These notes report only estimates from a machine-learned model of what the named methods would give, not calculations or measurements. Some random noise has been added.

The ML-predicted DFT-HSE06 prediction for the binding energy Eb for neutral defects (positive = bound) of an aluminum–scandium defect pair (Al_i–Sc_i) in tetragonal SrTiO3 is -0.33 eV.
The ML-predicted DFT-r2SCAN number for the interfacial work of separation (both surfaces relaxed, impurity retained by the one that binds it more strongly) of a layer of Cu(111) on a substrate of B-terminated Mo2B(001) (CuAl2 structure) with a sheet density of 1.2e15 chlorine atoms per cm² sandwiched between them (remark: not checked against measurements) is 1.5 J m⁻².
If you need the interstitial-to-cluster binding energy for an extra gold atom between lattice sites trapped by a vacancy whose nearest neighbours include two Sn in diamond-cubic Ge (Fd-3m) (remark: all defects neutral), ML-predicted DFT-HSE06 gives 3.9 eV.
For NbGe2 on Si(110) with one lithium atom in an interstitial position at the interface (remark: an idealized interface), the dopant segregation energy (positive if the dopant prefers the semiconductor interior to every interface site) at the ML-predicted DFT-r2SCAN level of theory is about -0.96 eV.
Next is the complex formed by the Sc interstitial and the Ag interstitial in B3 AlAs, where ML-predicted DFT-HSE06 puts the association energy (positive = bound) for neutral pair from neutral constituents at about 0.43 eV.
Within ML-predicted DFT-HSE06, the complex binding energy (neutral pair from neutral constituents, positive = bound) for the tungsten interstitial adjacent to a phosphorus substitutional on oxygen (W$_{i}$–P$_{O}$) in monoclinic ZrO$_2$ (P2$_1$/c) comes to about 3.71 eV.
The ML-predicted r²SCAN+rVV10 result for the work of separation (relaxed separated slabs minus the joined interface, per unit area, with the impurity on its preferred side) of Sn(100) on CoSi2(111) (fluorite structure) with an amount of nitrogen equivalent to 0.25 ML trapped beneath the film (remark: this method has passed no lab check, and failed one on pairs that react) is 1.8 J m⁻².
Within ML-predicted DFT-HSE06, the pair binding energy for neutral defects (energy cost of separating the pair) for Nb on Si's site next to S on Si's site in zinc-blende SiGe (F-43m, an ordered alloy) comes to 0.9 eV.
